Machine-learning estimates, not calculations

1. Fm-3m Ca (111) on P6/mmm YCu₅ (10-10): ML-predicted r²SCAN+rVV10 work of separation 2 J/m²
2. NbN (110) with an Ag (111) overlayer: ML-predicted r²SCAN+rVV10 (remark: this method has passed no lab check, and failed one on pairs that react) work of separation 2.4 J/m²
3. R-3m Bi₂Se₃ (0001) on Pm-3m CsBr (110): ML-predicted r²SCAN+rVV10 work of separation 0.2 J/m²
4. P4/mmm FeNi (001) on Pm-3m RbHgF₃ (100): ML-predicted r²SCAN+rVV10 (remark: this method failed a lab check: work of separation) work of separation 3.3 J/m²
5. P4/mmm Ba2Nb5O9(001) on P4/mmm SrNb4O6(001): ML-predicted r²SCAN+rVV10 work of separation 2.6 J/m²
6. Pm-3m FeCo (110) on P-3m1 La₂O₂Se (01-11): ML-predicted r²SCAN+rVV10 (remark: this method failed a lab check: work of separation) work of separation 1.4 J/m²
7. Pnma PdGe (101) on Pbam Y₄C₅ (110): ML-predicted r²SCAN+rVV10 work of separation 2 J/m²
8. Pmn21 WTe2(001) on Fm-3m Rb2Te(111): ML-predicted r²SCAN+rVV10 (remark: this method failed a lab check: work of separation) work of separation 0.2 J/m²
9. P6₃mc ZnS (0001)A on R-3m NaErS₂ (0001): ML-predicted r²SCAN+rVV10 work of separation 0.4 J/m²
10. I-4 ZnIn2Te4(100) on Cmce Ba2PdF6(100): ML-predicted r²SCAN+rVV10 work of separation 0.3 J/m²
11. P4₂/nmc HgI₂ (001) on R-3m ScAlCO (01-12): ML-predicted r²SCAN+rVV10 work of separation 0.5 J/m²
12. P6₃/mmc Ti₂AlC (0001) on C2/c YNbO₄ (010): ML-predicted r²SCAN+rVV10 (remark: this method failed a lab check: work of separation) work of separation 2.5 J/m²
13. P4₂/mnm MgF₂ (100) on P2₁/m ZrS₃ (001): ML-predicted r²SCAN+rVV10 work of separation 0.2 J/m²
14. P4/nmm BaHCl (001) on Fm-3m SrSe (100): ML-predicted r²SCAN+rVV10 work of separation 0.7 J/m²
15. Fm-3m Pt (100) on Im-3m Ra (110): ML-predicted r²SCAN+rVV10 work of separation 3.1 J/m²
16. Pm-3m ThRh₃ (110) on P6₃/mcm Zr₅Al₃C (10-10): ML-predicted r²SCAN+rVV10 work of separation 4.8 J/m²
17. Pnma NiSi (001) on Cmcm ScGe (111): ML-predicted r²SCAN+rVV10 work of separation 2.5 J/m²
18. Pm-3m SrHg (100) on Fdd2 Ba₃P₄ (110): ML-predicted r²SCAN+rVV10 (remark: this method failed a lab check: work of separation) work of separation 1 J/m²
19. Pm-3m MgPd(110) on Fm-3m CdF2(110): ML-predicted r²SCAN+rVV10 (remark: this method failed a lab check: work of separation) work of separation 1.8 J/m²
20. P6₄22 TaSi₂ (10-10) on Pm-3m SrHg (110): ML-predicted r²SCAN+rVV10 work of separation 2 J/m²
21. Pm-3n Nb₃Sn (111) on P2₁/m PbTi₃O₇ (001): ML-predicted r²SCAN+rVV10 (remark: this method failed a lab check: work of separation) work of separation 2.5 J/m²
22. P6₃/mmc MnSb (10-10) on Pbcn Rh₂O₃ (001): ML-predicted r²SCAN+rVV10 (remark: this method failed a lab check: work of separation) work of separation 2.3 J/m²
23. Fd-3m LuRh₂ (110) on P6₃/mmc Ti₃AlC₂ (0001): ML-predicted r²SCAN+rVV10 work of separation 4.6 J/m²
24. Pnma PtGe (001) on P4₂/mnm MgF₂ (100): ML-predicted r²SCAN+rVV10 (remark: this method failed a lab check: work of separation) work of separation 0.2 J/m²
25. P-3m1 Mg3Sb2(10-11) on Pnma BeAl2O4(100): ML-predicted r²SCAN+rVV10 work of separation 2 J/m²
26. P6₃/mmc Ru (0001) on Im-3m Ta (110): ML-predicted r²SCAN+rVV10 work of separation 5.8 J/m²
27. Fm-3m Pt (110) on P6₃/mmc Mg (10-10): ML-predicted r²SCAN+rVV10 work of separation 4.4 J/m²
28. Fd-3m LiGa (111) on P6/mmm YbSi₂ (10-11): ML-predicted r²SCAN+rVV10 work of separation 1.1 J/m²
29. F-43m ScNiBi(110) on I4/mmm Ca4P2O(001): ML-predicted r²SCAN+rVV10 work of separation 1 J/m²
30. P6₃/mmc Hf₂S (0001) on Pm-3m TmTl (111): ML-predicted r²SCAN+rVV10 work of separation 2.8 J/m²
31. Fm-3m LaMg3(100) on Fd-3m HfW2(100): ML-predicted r²SCAN+rVV10 work of separation 3.4 J/m²
32. P6₃/mcm Nb₅N₆ (10-12) on P-6m2 TaN (11-20): ML-predicted r²SCAN+rVV10 work of separation 2.9 J/m²